Calculated results with some random noise added

| crystal | system | method | remark | result |
|---|---|---|---|---|
| m-HfO2 | Y_Hf-Y_Hf complex | approximate HSE06 | the host may rearrange around Y_Hf–Y_Hf(+1); the host may rearrange around Y_Hf(+1) | energy gain upon Y_Hf(0) + Y_Hf(+1) → Y_Hf–Y_Hf(+1) 0.5 eV |
| α-Al2O3 | F occupying one O site in the first coordination shell of the La_Al substitutional defect | approximate HSE06 | some electrons of F_O–La_Al(-2) may be the host's own | binding energy for F_O(-1) + La_Al(0) + e⁻ → F_O–La_Al(-2) 2.18 eV |
| wurtzite GaN | one S atom in place of a host N atom next to a vacancy on the Ga sublattice | approximate HSE06 | S_N–v_Ga can rearrange into a lower defect | -1/-2 level relative to the VBM 1.76 eV |